# ML estimates for real and hypothetical materials (not first-principles results)

Formula, Space group, Functional, Remark, top zone-centre optical mode [cm⁻¹]
NaSmCoWO6, P21, ML-r2SCAN+U, without LO-TO splitting, 841
RbAlTaO3F3, I2_12_12_1, ML-r2SCAN meta-GGA, without LO-TO splitting, 925
La4Mg2TiGeO12, P-1, ML-r2SCAN meta-GGA, without LO-TO splitting, 722
Ba3Fe2O7, Ccce, ML-r2SCAN+U, without LO-TO splitting, 587
AuNb2Te4, P3m1, ML-r2SCAN meta-GGA, without LO-TO splitting, 242
C4H4O4, Pc, ML-r2SCAN+rVV10, without LO-TO splitting, 3307
CuMnTiS4, Imma, ML-r2SCAN meta-GGA, without LO-TO splitting, 383
Sr2Zr10Bi6O31, P-1, ML-r2SCAN meta-GGA, without LO-TO splitting, 765